Compound	Symmetry	Method	Hole mass [m_e]
Co₃Tl₂Na₁₈GeSe₁₅	P1̄	ML-r²SCAN	9.2
AlLiCs₂H₆	P1̄	ML-r²SCAN	1.72
Rb₂GeHf₃O₉	I4/mmm	ML-r²SCAN	2.35
C₇H₈IN	P2₁/c	ML-r2SCAN+rVV10	4.6